Formula & Space group & System & Functional & Remark & Result \\
\hline
amorphous barium zirconium bismuth oxide (Ba$_{0.43}$Zr$_{0.39}$Bi$_{0.18}$O$_{1.48}$) & - & - & ML-r²SCAN & a learned potential made the glass & static dielectric constant 17.3 \\
amorphous Ta56As21Y14Si9 oxide & - & - & ML-r²SCAN+rVV10 & a learned potential made the glass & Young's modulus 81 GPa \\
Nb (110) on top of Bi$_2$O$_3$ ($\bar{1}$01) & - & - & ML-r²SCAN+rVV10 & this method failed a lab check & work of separation 3.09 J/m² \\
HfVS & P4/nmm & - & ML-MS2 & - & bulk modulus 129 GPa \\
Hf4CN2 & C2/m & (001) surface & ML-RPBE & - & adsorption energy of N by RPBE -2.78 eV \\
V$_3$Pd/AlGaN$_2$ (10$\bar{1}$0) interface & - & - & ML-r²SCAN with HSE06 band edges & this method failed a lab check & electron barrier 1.60 eV \\
CaMgH$_4$ & Pnma & - & ML-r²SCAN & - & electronic permittivity 4.09 \\
Ba2GeS4 & Pnma & - & ML-r²SCAN+rVV10 & - & hole mass 1.06 m_e \\
In$_2$AlN$_3$ & Cmc2$_1$ & tin-on-indium substitution & ML-r²SCAN with HSE06 band edges & further charges may be stable & transition level above valence band (0/-1) 2.49 eV \\
film of Hf (0001) on TiAl (101) & - & - & ML-r²SCAN+rVV10 & this method failed a lab check & work of separation 3.86 J/m² \\
(010)-oriented Cs$_2$Li$_2$TiO$_4$ surface & P$\bar{1}$ & from the bulk band edges & ML-r²SCAN & - & ionization energy 3.42 eV \\
RaNa$_2$Fe$_2$OsO$_{10}$ & P312 & - & ML-HSE06, on the structure from r²SCAN & - & electronic permittivity in HSE06 4.89 \\